Estimated by a model fitted to DFT

{"formula": "baddeleyite-type HfO2", "case": "interstitial Be complexed with interstitial Na (Be_i–Na_i)", "xc": "ML-predicted HSE06", "binding energy of the complex (neutral defects, energy cost of separating the pair) [eV]": 0.48}
{"formula": "beta-Si3N4", "case": "P at the Si position complexed with interstitial vanadium", "xc": "ML-predicted HSE06", "remark": "shallow levels aren't counted", "(+2/+1) CTL above the VBM [eV]": 2.19}
{"formula": "4H-SiC", "sg": "P63mc", "case": "C on Si's site next to Ti on Si's site", "xc": "surrogate HSE06", "binding energy of the complex (C_Si^{0} + Ti_Si^{0} ⇌ (C_Si–Ti_Si)^{0}, energy cost of separating the pair) [eV]": 0.07}
{"formula": "hexagonal GaN", "case": "Zn at the Ga position complexed with interstitial Co (Zn_Ga–Co_i)", "xc": "ML-estimated HSE06", "remark": "shallow levels aren't counted", "(+2/+1) CTL above the VBM [eV]": 0.53}
{"formula": "α-Al2O3", "case": "Ca at the Al position complexed with Li at the Al position (Ca_Al–Li_Al)", "xc": "surrogate HSE06", "remark": "shallow levels aren't counted", "(0/-1) CTL below the CBM [eV]": 6.7}
{"formula": "Si-I", "case": "interstitial C complexed with a native Si interstitial (C_i–Si_i)", "xc": "ML-HSE06", "binding energy of the complex (EF at midgap, energy cost of separating the pair) [eV]": 3.1}
{"formula": "m-ZrO2", "case": "F at the O position complexed with Sn at the Zr position (F_O–Sn_Zr)", "xc": "surrogate HSE06", "remark": "shallow levels aren't counted", "(+1/-1) CTL below the CBM [eV]": 1.34}
{"formula": "zinc-blende ZnSe", "case": "Se-vacancy-assisted migration of Se-site I, q = +3", "xc": "ML-estimated HSE06", "migration barrier [eV]": 1.7}